Predictions of a model fitted to DFT for possibly hypothetical materials (not calculations).

With ML-DFT (r2SCAN), we obtain for CsRb2PdF5 (P4/mbm) an E_ZPE of 33 meV per atom.